Q: What does ML-r2SCAN meta-GGA give for tetragonal Y3PdRh2 (space group No. 123)?
A: The plasma frequency is 4.93 eV.